Estimates, from a fitted model

For each compound: ML-estimated band gap [electronvolts]; ML-estimated coefficient of thermal conductivity [W m⁻¹ K⁻¹]; ML-estimated formation enthalpy [eV atom⁻¹]; ML-estimated volume per atom [Å³/atom]; ML-estimated isotropic shear modulus [GPa]
Tb0.8Dy0.2BO3 = 6.18 2.90 -3.4 11.4 67
La0.15Y0.85H3 = 2.46 4.26 -0.62 10.0 50
In0.53Ga0.37Al0.094Ca0.006As = 0.94 4.55 -0.36 25 34
Cs$_{2}$SnBr$_{3.27}$Cl$_{2.73}$ = 3.50 0.57 -1.6 34 5.7
orthorhombic TiSrS₂Se (C222₁) = 0.47 0.63 -1.8 22 27
As$_{0.8}$N$_{0.2}$ = 1.06 4.98 0.10 20 27
Br$_{6}$Rb$_{2}$Zr = 3.41 0.58 -1.9 34 7.2
C$_{4}$N$_{4}$S = 4.18 4.45 0.52 15.0 4.6